Rough figures, taken from calculations and perturbed at random.

For the segregation energy per defect of a (11-22) grain boundary in Ru with C in hole 2 and C in hole 3, approximate LDA (VASP, on a learned potential's structure) yields -0.91 eV.
The entry for a Σ = 3 (112) boundary in tungsten with carbon occupying interstice 1 (2-fold cell) records the approximate r²SCAN segregation energy per defect as -1.88 eV.
With the approximate r²SCAN functional, the segregation energy per defect for a Σ11(113) grain boundary in Ir with H in hole 1 and H in hole 2 works out to -0.34 eV.
Next is a Σ13(320) rhodium grain boundary with Si substituted at the spacious site, P substituted at the compressed site and one S atom in interstitial void 1, where approximate r²SCAN (Ansatz, on a learned potential's structure, coarse mesh) puts the segregation energy per defect at -1.2 eV.
In approximate LDA (Quantum ESPRESSO, on a learned potential's structure), the segregation energy per defect associated with a Σ5(310) copper grain boundary with sulfur occupying interstitial position 1 is about -0.55 eV.
The table lists the approximate r²SCAN (Ansatz, relaxing) segregation energy per defect for a Σ3(111) grain boundary in W with S for its tight atom as -3.1 eV.
If approximate r²SCAN (Ansatz, relaxing) is used for a (20-23) grain boundary in Ru with interstitial C at site 1, the resulting segregation energy per defect is -1.32 eV.
